Note: every value here is a machine-learned estimate of the named method's result; none was calculated or measured. Some random noise has been added.

As for the C_O substitutional defect adjacent to a single Be atom replacing Sr in SrTiO3 (I4/mcm), the pair binding energy (energy of the isolated neutral defects minus that of the neutral pair) with estimated HSE06 comes out at 0.01 eV.
For the pairwise binding energy of one Ta atom in an interstitial position next to one Sb atom in place of a host O atom in hexagonal La2O3 (remark: all defects neutral), estimated HSE06 yields about 3.56 eV.
The short answer is that the estimated HSE06 neutral complex binding energy for P occupying one B site paired with the Hf-on-B substitution at nearest-neighbour distance in zinc-blende BAs is 1.3 eV.
Property: neutral-pair binding energy (positive when the pair is more stable than its separate neutral parts); system: a defect pair in monolayer MoTe2 with Mn at a site normally held by Te next to one Al atom adsorbed on the sheet; estimated HSE06 value: about 2.7 eV.
Note on the Cl interstitial and an interstitial H atom side by side in Y2O3: neutral-pair binding energy with estimated HSE06 is 4.2 eV.
For SnO containing substitutional Cr on the Sn site and the Ti_i defect as nearest neighbours, the neutral-pair binding energy (positive when the pair is more stable than its separate neutral parts) at the estimated HSE06 level of theory is about 0.7 eV.
Within estimated HSE06, the association energy (energy released on pairing, with all species neutral) for H occupying one S site and a single Cl interstitial in adjacent positions in the bulk 2H-MoS2 lattice comes to 3.1 eV.
Estimated pair binding energy for the V_Cu defect and a single Al atom replacing Cu side by side in Cu2O (Pn-3m) (remark: all defects neutral) (estimated HSE06): about 2.1 eV.
Estimated HSE06 puts the pair binding strength (energy by which the neutral pair lies below its separate neutral constituents) for the defect formed when a vacancy left by a missing O atom captures the Pd_i defect in TiO2 (P42/mnm) at 1.5 eV.
Estimated HSE06 neutral-pair binding energy for a complex of Al at a site normally held by Sn and Cl on the O sublattice at nearest-neighbour separation in rutile SnO2: about 3.1 eV.
Going by estimated HSE06, the binding energy (drop in energy from two distant neutral defects to one neutral pair) for a single Cu interstitial and the Si-on-Se substitution on neighbouring sites in zinc-blende ZnSe should be 2.8 eV.
For F at a site normally held by Te and Mo occupying one Zn site side by side in ZnTe (F-43m), we find the estimated HSE06 pair dissociation energy (energy needed to split the neutral pair into isolated neutral defects) to be 0.8 eV.
For the pairwise binding energy of a defect pair in AlAs with the Br_As substitutional defect next to the Ru_Al substitutional defect (remark: all defects neutral), estimated HSE06 yields 0.5 eV.
With estimated HSE06, the pair binding energy (energy of the isolated neutral defects minus that of the neutral pair) for Sc at an interstitial site next to a single W atom replacing Al in AlN (P63mc) is 0.0 eV.
